# Properties predicted by machine learning for real and hypothetical materials

[ML-r²SCAN+rVV10] double-layer ScPS4 (remark: this method failed a lab check): reversible work of separation per unit interface area = 0.229 J m⁻²
[ML-r²SCAN+rVV10] double-layer PdPS (remark: this method failed a lab check): reversible work of separation per unit interface area = 0.440 J m⁻²
[ML-r²SCAN+rVV10] double-layer Ni(OH)2 (remark: this method failed a lab check): reversible work of separation per unit interface area = 0.643 J m⁻²
[ML-r²SCAN+rVV10] double-layer SnGe2S6 (remark: this method failed a lab check): reversible work of separation per unit interface area = 0.254 J m⁻²
[ML-r²SCAN+rVV10] double-layer HfS5 (remark: this method failed a lab check): reversible work of separation per unit interface area = 0.278 J m⁻²
[ML-r²SCAN+rVV10] double-layer SnBi2Te4 (remark: this method failed a lab check): reversible work of separation per unit interface area = 0.310 J m⁻²
[ML-r²SCAN+rVV10] double-layer TaSe2Br2 (remark: this method failed a lab check): reversible work of separation per unit interface area = 0.231 J m⁻²
[ML-r²SCAN+rVV10] double-layer VCl2 (remark: this method failed a lab check): reversible work of separation per unit interface area = 0.203 J m⁻²